# Neural-network predictions for known or invented materials (not simulated directly)

According to ML-r2SCAN+rVV10, Y(0001) on Ta-ended Ta2N(10−11) (ε-Fe2N structure) (remark: this method failed a lab check) has an ideal work of separation of 3.53 J m-2.